Surrogate-model predictions

According to ML-HSE06, the (N_O–N_i) defect complex in monoclinic HfO2 has a binding energy (isolated defects minus complex) for N_O^{••} + N_i^{••} ⇌ (N_O-N_i)^{••••} of 0.96 eV.